Predictions of a model fitted to DFT for materials that may not exist (not calculations).

[ML-r2SCAN+rVV10] SnBi2 [P3]: predicted energy gap = 0.0 eV
[ML-r2SCAN meta-GGA] Zr29Ge3C26 [Pmm2]: predicted energy gap = 0.0 eV
[ML-r2SCAN+rVV10] C11H15N3O3 [Aem2]: predicted energy gap = 3.0 eV
[ML-r2SCAN+rVV10] Zr3NbB4 [R-3m]: predicted energy gap = 0.0 eV
[ML-r2SCAN+rVV10] B4H8Ag2O4 [Pbca]: predicted energy gap = 3.4 eV
[ML-r2SCAN+rVV10] Ca11AlSb9 [Iba2]: predicted energy gap = 1.1 eV
[ML-r2SCAN meta-GGA] CaHf2F11 [Ibam]: predicted energy gap = 0.0 eV
[ML-r2SCAN meta-GGA] Y3Au50Hf [P3m1]: predicted energy gap = 0.0 eV